Estimated by a model fitted to DFT

Within surrogate HSE06 hybrid DFT, the C–B complex (C(O)–B(Hf)) in hafnon (HfSiO4) (remark: shallow levels aren't counted) is found to have a transition level below conduction band (+1/-1) of 3.33 eV. The Ti–Mo complex (Ti(Hf)–Mo(Hf)) in monoclinic HfO2 was studied in ML-HSE06 hybrid DFT (remark: shallow levels aren't counted), where its transition level below conduction band (+1/0) equals 2.43 eV. Within ML-estimated HSE06 hybrid DFT, Ca on Al's site next to W on Al's site in α-Al2O3 (R-3c) (remark: shallow levels aren't counted) is found to have a transition level below conduction band (+2/+1) of 5.16 eV. The O–Li complex (O(i)–Li(Ga)) in beta-Ga2O3 was studied in ML-estimated HSE06 hybrid DFT (remark: shallow levels aren't counted), where its transition level below conduction band (+1/0) equals 2.94 eV. Within ML-HSE06 hybrid DFT, the Ta–F complex (Ta(Zn)–F(O)) in zincite (ZnO) (remark: shallow levels aren't counted) is found to have a transition level below conduction band (+3/+2) of 0.85 eV. Within estimated HSE06 hybrid DFT, interstitial Cu next to interstitial O in HfZrO4 (Pc) (an ordered alloy) (remark: shallow levels aren't counted) is found to have a transition level below conduction band (+3/+2) of 4.92 eV. The Ga–Br complex (Ga(Mo)–Br(S)) in 2H-MoS2 (No. 194) was studied in ML-HSE06 hybrid DFT (remark: shallow levels aren't counted), where its transition level below conduction band (-1/-2) equals 0.73 eV. The F–Y complex (F(i)–Y(B)) in cubic BN was studied in ML-predicted HSE06 hybrid DFT (remark: shallow levels aren't counted), where its transition level below conduction band (0/-1) equals 4.13 eV.